Q: What does ML-r2SCAN+rVV10 give for amorphous Pb-doped GeO2 (13 cation % Pb) (remark: a learned potential made the glass)?
A: The formation energy per atom is -1.69 eV/atom.

Q: What does an ML model of a dielectric-dependent hybrid+SOC give for the junction between BaTiO3 and Ba0.5Ca0.5TiO3, strained to KNbO3 (001) (remark: this method failed a lab check)?
A: The conduction-band edge of the second layer above that of the first layer is 0.06 eV.

Task: estimate the ML-r2SCAN+rVV10 result for hexagonal Ti(0001) deposited on perovskite Ti3AlN(100), coincidence cell 2 (remark: this method failed a lab check).
Answer: separation work 4.03 J/m²

Task: estimate the ML-r2SCAN+rVV10 result for Rb8LiTi4Cu3Sb8 in No. 47.
Answer: hole mass 4.1 m_e